Task: estimate the ML-DFT (r2SCAN) result for a neutral Bi vacancy in IrBiS (P21/c).
Answer: change in total cell magnetization due to one vacancy 0.800 μB

Q: What does ML-DFT (r2SCAN) give for the neutral O vacancy ($\mathrm{V_{O}}$) in RaNiO$_3$ (P6$_3$/mmc)?
A: The change in total cell magnetization due to one vacancy is -0.001 μB.

Task: estimate the ML-r²SCAN+rVV10 result for the neutral Te vacancy ($\mathrm{V_{Te}}$) in Mg$_2$BeTe$_3$ (Cmc2$_1$).
Answer: change in total cell magnetization due to one vacancy -0.002 μB

Q: What does ML-DFT (r2SCAN) give for the neutral Ta vacancy ($\mathrm{V_{Ta}}$) in In$_2$TaSe$_6$ (C2/m)?
A: The change in total cell magnetization due to one vacancy is -0.020 μB.

Task: estimate the ML-DFT (r2SCAN) result for the neutral Ni vacancy ($\mathrm{V_{Ni}}$) in Ni$_2$AuAl (Fm$\bar{3}$m).
Answer: change in total cell magnetization due to one vacancy -0.002 μB

Q: What does ML-DFT (r2SCAN) give for the neutral W vacancy ($\mathrm{V_{W}}$) in Ta$_{24}$NbW$_7$ (Fmmm)?
A: The change in total cell magnetization due to one vacancy is -0.003 μB.

Q: What does ML-DFT (r2SCAN) give for the neutral O vacancy ($\mathrm{V_{O}}$) in YBO$_3$ (P6$_3$cm)?
A: The change in total cell magnetization due to one vacancy is 0.001 μB.

Q: What does ML-DFT (r2SCAN) give for the neutral Ta vacancy ($\mathrm{V_{Ta}}$) in Zr$_5$Ta$_2$C$_3$ (R$\bar{3}$m)?
A: The change in total cell magnetization due to one vacancy is 0.002 μB.

Q: What does ML-hybrid DFT (HSE06) give for the neutral O vacancy ($\mathrm{V_{O}}$) in ScFe(GaO$_3$)$_2$ (R$\bar{3}$)?
A: The change in total cell magnetization due to one vacancy is 0.003 μB.

Task: estimate the ML-DFT (r2SCAN) result for a neutral O vacancy in La3Fe2O7 (I4/mmm).
Answer: change in total cell magnetization due to one vacancy 0.023 μB

Task: estimate the ML-r²SCAN+rVV10 result for the neutral Au vacancy ($\mathrm{V_{Au}}$) in Au$_2$S$_3$ (Pnma).
Answer: change in total cell magnetization due to one vacancy 0.006 μB

Task: estimate the ML-DFT (r2SCAN) result for the neutral Si vacancy ($\mathrm{V_{Si}}$) in GdSi$_3$ (P3m1).
Answer: change in total cell magnetization due to one vacancy 0.125 μB